Machine-learning estimates, not calculations

hafnium oxide (P2₁/c, No. 14), P–vacancy pair moving on the O sublattice, monoclinic, q=+3 by ML-estimated r2SCAN -> migration barrier 2.43 eV
SiC (P63mc), Bi migration by the vacancy mechanism, 4H, on Si's site, paired with a vacancy of Si, charge +3 by ML-r2SCAN -> migration barrier 6.39 eV